# Approximate values from a learned model (not calculations)

With ML-DFT-r2SCAN, we obtain for a single Ga ↔ Pd site swap in Y₃La₃PdGa₂ (space group P-62m, #189) (charge: 0) a close anti-site pair energy of 0.40 eV.
Calculations on a single Al ↔ Ho site swap in Ho₁₀IrAl₃ (space group P6₃/mmc, #194) (charge: 0) with ML-DFT-r2SCAN yield a close anti-site pair energy of 1.22 eV.
Calculations on a single O ↔ Nb site swap in NbO₂ (niobium dioxide) (space group P4₂/mnm, #136) (charge: 0) with ML-DFT-r2SCAN yield a close anti-site pair energy of 9.10 eV.
Calculations on Rh and Th on each other's sites in Th9Te9PdRh4 (space group P4/mmm) (charge: 0) with ML-DFT-r2SCAN yield a close anti-site pair energy of 3.67 eV.
Calculations on Pt and W on each other's sites in WPtN (space group P-62m) (charge: 0) with ML-DFT-r2SCAN yield a close anti-site pair energy of 2.79 eV.
Calculations on a single Se ↔ Zr site swap in ZrSe (space group Pnma, #62) (charge: 0) with ML-DFT-r2SCAN yield a close anti-site pair energy of 6.30 eV.
With ML-r2SCAN+rVV10, we obtain for a single Ga ↔ S site swap in GaS (gallium(II) sulfide) (space group R-3m, #166) (charge: 0) a close anti-site pair energy of 4.65 eV.
With ML-DFT-r2SCAN, we obtain for a single Cr ↔ Si site swap in A15 trichromium silicide (charge: 0) a close anti-site pair energy of 2.80 eV.
With ML-DFT-r2SCAN, we obtain for a single Te ↔ Zr site swap in ZrTe (zirconium monotelluride) (space group Pnma, #62) (charge: 0) a close anti-site pair energy of 5.48 eV.
With ML-DFT-r2SCAN, we obtain for Sn and Si on each other's sites in Ti4Sn3Si (space group P21/m) (charge: 0) a close anti-site pair energy of 0.11 eV.
Calculations on Sr and Te on each other's sites in Sr3TeO6 (space group R-3) (charge: 0) with ML-DFT-r2SCAN yield a close anti-site pair energy of 6.06 eV.
Calculations on O and N on each other's sites in In5ON4 (space group P-62m) (charge: 0) with ML-DFT-r2SCAN yield a close anti-site pair energy of -0.34 eV.